Output of a DFT surrogate for materials that may not exist.

Calculations on AgGaCa4 (P21/m) with ML-r2SCAN yield an elastic stiffness C33 of 43 GPa.
Calculations on tetragonal Ti$_{4}$Sn$_{4}$Ge$_{5}$Pt$_{10}$ (I4/mmm, No. 139) with ML-r2SCAN yield an elastic stiffness C33 of 214 GPa.